ML-r2SCAN gives HfWGa [P4/mbm, #127] a bulk elastic modulus of 184 GPa.